## ZrRhSi₂ (No. 115)
ML-r2SCAN meta-GGA results
interband ε2 (0.5 eV): 37.0

## InAl₂As₃ (No. 9), As-on-In antisite, defect formation energy minimized over growth conditions
ML-r²SCAN+rVV10 with HSE06 band edges results
remark: further charges may be stable
formation energy with Fermi level at valence band top (charge +2): 0.24 eV

## CaIBr (No. 12)
ML-r²SCAN+rVV10 shifted to the HSE06 gap results
refractive index at long wavelengths: 1.85

## La₃Sc₃Ni₂Bi₂Pd₂ (No. 2)
ML-r2SCAN meta-GGA results
wavelength (dip in reflectance): 495 nm

## Y₂Zn₂B₄Os₄Rh₃ (No. 26)
ML-r2SCAN meta-GGA results
predicted band gap with spin-orbit coupling: 0.00 eV

## Ba₂SrWO₆ (No. 148), H interstitial, defect formation energy minimized over growth conditions
ML-r²SCAN with HSE06 band edges results
remark: further charges may be stable
formation energy with Fermi level at valence band top (charge 0): 1.76 eV

## MgRh3Zn2 (P4/mmm)
ML-r2SCAN meta-GGA results
cohesive energy: 3.92 eV/atom

## CaZn7Te8 (F-43m)
ML-r²SCAN+rVV10 shifted to the HSE06 gap results
onset of direct absorption at 10 per μm: 3.18 eV